Approximate values from a learned model for possibly hypothetical materials

formula  symmetry  functional  remark  gap slope with pressure [meV/GPa]
Ag2InSbS4  P1  ML-r2SCAN  -  -109
Ag2SeCl6  Fm-3m  ML-r²SCAN+rVV10  -  -54
Cs2TeF6  Fm-3m, no. 225  ML-r²SCAN+rVV10  -  -54
GdSrBaSbO6  Fm-3m, no. 225  ML-r2SCAN  -  65
K2TeO3  P21/c, no. 14  ML-r2SCAN  -  -41
Mn3Be2O8  R-3m, no. 166  ML-r²SCAN+U  -  19
HgFeF4  Pnc2  ML-r²SCAN+U  -  -1
NaGeNbS5  C2/c, no. 15  ML-r2SCAN  -  -71
CrLa6Te2S14  P1, no. 1  ML-r2SCAN  -  -26
BaPbSe2  Pmm2  ML-r²SCAN+rVV10  -  -43
TaRb4SbO7  Fd-3m, no. 227  ML-r2SCAN  -  81
V2BiPrO8  I-4m2, no. 119  ML-r2SCAN  4f levels left out  -17
Li4(OH)3F  P21/m  ML-r2SCAN  -  106
HfSrCu3O6  R-3c, no. 167  ML-r2SCAN  -  3
CaMnSc2O6  R-3  ML-r²SCAN+U  -  29
BaCaMgTe3  C2  ML-r²SCAN+rVV10  -  -90
RaTi(BO3)2  R-3  ML-r2SCAN  -  17
Ac2O2Te  I4/mmm, no. 139  ML-r2SCAN  -  26
ZnCd2(PO4)2  P-1  ML-r2SCAN  -  44
TbSr2SbO6  Fm-3m, no. 225  ML-r2SCAN  4f levels left out  72
TiN3O9  Cc, no. 9  ML-r²SCAN+U  -  -8
AgScSe2  P3m1  ML-r2SCAN  -  -37
MgLaO3  R-3, no. 148  ML-r²SCAN+U  -  -4
In2TlRbSe4  I422, no. 97  ML-r²SCAN+rVV10  -  -48